Machine-learning estimates, not calculations

{"compound": "Cmcm ScSi(010) grown on R-3m Bi4Se3(0001)", "method": "ML-r2SCAN+rVV10", "ideal work of separation (W_sep) [J m-2]": 1.19}
{"compound": "I4/mmm TiH2(101) grown on Im-3m Fe(110)", "method": "ML-r2SCAN+rVV10", "ideal work of separation (W_sep) [J m-2]": 3.71}